Surrogate-model predictions for possibly hypothetical materials (not calculations)

When Gd2MgIrO6 [P21/c] is calculated with ML-r2SCAN, the B0 is 176 GPa. When Sr4GeBi [C2/c] is calculated with ML-r2SCAN, the Drude plasma frequency is 1.62 eV. When Pb2BeSi2O7 [C2/c, #15] is calculated with ML-r²SCAN and HSE06, the static dielectric constant is 18.8. We ran ML-r2SCAN on Li2SnSe2O(100) surface [Cmc2_1, #36] and found that its IP is 5.94 eV. We ran ML-HSE06 on K2AgNbS4(001) surface [Fddd, #70] (from the bulk band edges) and found that its IP is 5.50 eV. When Hf2WAu3C [Cmcm, #63] is calculated with ML-r²SCAN+rVV10, from the Fermi surface, the mean plasma energy ħω_p is 3.32 eV. When DyBa3Pd12 [P4/mmm, #123] is calculated with ML-r2SCAN, the B0 is 95 GPa. We ran ML-HSE06 on CsBe2GeCl7 [P3m1] and found that its ion-clamped dielectric constant is 2.89. When LiCe7Te6 [Cmmm, #65] is calculated with ML-r²SCAN+rVV10, quasi-harmonic to first order, the mean linear thermal expansion coefficient at 300 K from r2SCAN is 12.7 ppm/°C. When CuPtISe2(100) surface [Cmc2_1, #36] is calculated with ML-r²SCAN+rVV10, the E_vac − EF is 5.44 eV. We ran ML-r²SCAN+rVV10 on Cs14Na7Nb3P12 [P2_12_12, #18] and found that its predicted band gap is 1.24 eV. When Vac_Cs migration in CsBiMgSe3 [Cmcm, #63] (ion charge: 1, path: the easiest) is calculated with ML-r²SCAN on a learned potential's paths, the migration barrier Em is 0.75 eV. We ran ML-r2SCAN on As–Se–S glass (12 at.% As, 41 at.% Se and 47 at.% S) (remark: a learned potential made the glass) and found that its static dielectric constant ε0 is 6.80. When Ru2CO(103) surface [I4_1/amd, #141] is calculated with ML-r2SCAN, the E_vac − EF is 4.90 eV. When TaCoPd2 [Amm2] is calculated with ML-r2SCAN, the predicted band gap is 0.00 eV. We ran ML-r²SCAN on a learned potential's paths on Va_Si migration in NbV4Fe3Si2 [P4/nmm, #129] (path: the easiest) and found that its migration barrier Em is 1.82 eV. When the (01-11) surface of LiZrP [P-3m1] is calculated with ML-r2SCAN, the surface energy is 0.85 J/m2. We ran ML-r2SCAN on Pd2CuZn3(10-10) surface [P6_3/mmc, #194] and found that its r2SCAN-calculated adsorption energy E_ads for CH3 is 0.85 eV. When Ca2Pt(101) surface [Pnma, #62] is calculated with ML-r2SCAN, the E_vac − EF is 2.84 eV. We ran ML-r2SCAN on Si-Al-Ti-O-N glass (cation ratio Si:Al:Ti = 77:16:7, N/(N+O) = 0.3) (remark: a learned potential made the glass) and found that its energy of formation (E_form) is -2.31 eV/atom. We ran ML-HSE06 + spin-orbit coupling on Si0.25Ge0.75/Si0.34375Ge0.65625 on Si(001) (remark: this method failed a lab check) and found that its ΔEc (second layer relative to the first layer) is -0.03 eV. When Ca7Ag2Pt2 [Imm2, #44] is calculated with ML-r2SCAN, the predicted band gap is 0.00 eV. We ran ML-r2SCAN on LaPd3Se4 [Pm-3n, #223] and found that its predicted band gap is 0.00 eV. When the Ti(0001)–Zr-terminated CaZrO3(010) interface is calculated with ML-r²SCAN+rVV10 with HSE06 band edges, the Schottky barrier to the conduction band is 1.28 eV. We ran ML-r2SCAN on La4Y5 [I4/mmm] and found that its modulus of elasticity in shear is 18.9 GPa. We ran ML-HSE06 on the (010) face of antimonyl iodide (SbOI) [P2_1/c, #14] (from the bulk band edges) and found that its IP is 6.28 eV. When LiBiZnO4 [Imma] is calculated with ML-r2SCAN, the electronic part of the relative permittivity at the r²SCAN level is 4.55. We ran ML-DD-RSH-CAM on Cl_i in lithium oxychloride (Li3OCl) [Pm-3m, #221] (remark: further charges may be stable) and found that its (+1/0) donor level above the valence band is 2.94 eV. When Sr8Ti7Al8Bi8PbO48 [R3, #146] is calculated with ML-r2SCAN, the hole effective mass is 4.7 m_0. When the VN(100)/monolayer WSSe (Se side down) junction is calculated with ML-r²SCAN+rVV10, the Wad (unrelaxed) is 0.51 J/m2. We ran ML-r²SCAN+rVV10 on Pd(100) [Fm-3m] on top of LiCl(100) [Fm-3m] (remark: this method failed a lab check) and found that its work of separation is 0.67 J/m2. When a Ga0.5625In0.4375As/In0.1875Al0.75Ga0.0625As0.5625P0.4375 heterostructure (substrate: GaAs(001)) is calculated with ML-HSE06 + spin-orbit coupling (remark: this method failed a lab check), the ΔEv (first layer relative to the second layer) is 0.75 eV.